Estimated by a model fitted to DFT

Compound & Space group & System & Functional & Result \\
\hline
polar orthorhombic HfO2 & - & nearest-neighbor pair of a Li_i interstitial and a Hf interstitial & surrogate HSE06 & association energy for Hf_i(-2) + Li_i(+1) → Hf_i–Li_i(-1) 0.85 eV \\
4H-SiC & P63mc & F-on-C substitution paired with one Na atom in an interstitial position at nearest-neighbour distance & ML-predicted HSE06 & binding energy (positive if they attract) (between neutral defects) 1.96 eV \\
α-quartz SiO2 & - & N on O's site next to Nb on Si's site & estimated HSE06 & fixed-charge binding energy (q = +2) -1 eV \\